Estimated by a model fitted to DFT

ML-predicted HSE06 predicts that a nearest-neighbor pair of an extra, interstitial C atom and substitutional Ca on the Hf sublattice in monoclinic HfO2 has an energy released by the reaction Ca_Hf(-2) + C_i(0) → Ca_Hf–C_i(-2) of 0.65 eV.